Estimates for ideal, clean interfaces

Compound; Theory; Remark; Ideal work of separation (W_sep) [J m⁻²]
Sr(10-10) [P63/mmc]/Y2C(0001) [R-3m] interface; estimated r2SCAN+rVV10; -; 1.1
Fe3O4(100) [Fd-3m]/Ge(100) [Fd-3m] interface; estimated r2SCAN+rVV10; this method failed a lab check: work of separation; 1.5
LuNiSb(100) [F-43m]/Ba2ZrO4(001) [I4/mmm] interface; estimated r2SCAN+rVV10; -; 1.4
Fm-3m ScB12(111) on P6/mmm ThIr5(0001); estimated r2SCAN+rVV10; -; 6.5
Cu(111) [Fm-3m]/MnO(100) [Fm-3m] interface; estimated r2SCAN+rVV10; this method failed a lab check: work of separation; 1.3
Pnnm FeAs2(010) on F-43m CdS(110); estimated r2SCAN+rVV10; -; 0.5
ZnSb(010) [Pbca]/CaHI(001) [P4/nmm] interface; estimated r2SCAN+rVV10; -; 0.2
Mo5Si3(110) [I4/mcm]/Cu(100) [Fm-3m] interface; estimated r2SCAN+rVV10; -; 3.7